# Values estimated by a neural network for possibly hypothetical materials

Formula	Method	Remark	Work of separation [J/m^2]
PtSn2(110) [Fm-3m]/TaRuSb(100) [F-43m]	ML-r2SCAN+rVV10	this method failed a lab check	2.11